Estimates for ideal, clean interfaces

Pm-3m TmAu(100) on P4/mbm Hf3Si2(100) by ML-r²SCAN+rVV10 → work of separation W$_{sep}$ 3.51 J m⁻²
Pt$_{3}$Si(110) [C2/m] grown on SnO$_{2}$(100) [P4$_{2}$/mnm] by ML-r²SCAN+rVV10 (remark: this method failed a lab check: work of separation) → work of separation W$_{sep}$ 1.83 J m⁻²
interface between La(001) and AlN(11$\bar{2}$0) (wurtzite structure) by ML-r²SCAN+rVV10 (remark: this method failed its lab check) → work of separation W$_{sep}$ 1.88 J m⁻²
Zr$_{5}$Al$_{3}$C(0001) [P6$_{3}$/mcm] grown on Nb(110) [Im$\bar{3}$m] by ML-r²SCAN+rVV10 → work of separation W$_{sep}$ 3.85 J m⁻²
interface between Ir(111) and TaN(11$\bar{2}$0) (ε-TaN structure) by ML-r²SCAN+rVV10 (remark: this method has passed no lab check, and failed one on pairs that react) → work of separation W$_{sep}$ 2.5 J m⁻²
TiAl(110) [P4/mmm] grown on GeTe(110) [Fm$\bar{3}$m] by ML-r²SCAN+rVV10 (remark: this method failed a lab check: work of separation) → work of separation W$_{sep}$ 1.86 J m⁻²
Mo$_{3}$Si(111) [Pm$\bar{3}$n] grown on PdGa(100) [P2$_{1}$3] by ML-r²SCAN+rVV10 → work of separation W$_{sep}$ 3.37 J m⁻²
Mo$_{3}$B$_{2}$(100) [P4/mbm] grown on NiMnSb(110) [F$\bar{4}$3m] by ML-r²SCAN+rVV10 → work of separation W$_{sep}$ 3.66 J m⁻²
CdAs$_{2}$(100) [I4$_{1}$22] grown on Ba$_{4}$Sb$_{2}$O(101) [I4/mmm] by ML-r²SCAN+rVV10 → work of separation W$_{sep}$ 1.02 J m⁻²
La$_{2}$Zr$_{2}$O$_{7}$(110) [Fd$\bar{3}$m] grown on YNiSb(110) [F$\bar{4}$3m] by ML-r²SCAN+rVV10 → work of separation W$_{sep}$ 1.11 J m⁻²
FeNi$_{3}$(110) [Pm$\bar{3}$m] grown on HfSi$_{2}$(021) [Cmcm] by ML-r²SCAN+rVV10 → work of separation W$_{sep}$ 4.33 J m⁻²
Rh(111) [Fm$\bar{3}$m] grown on SmRh(111) [Pm$\bar{3}$m] by ML-r²SCAN+rVV10 → work of separation W$_{sep}$ 3.84 J m⁻²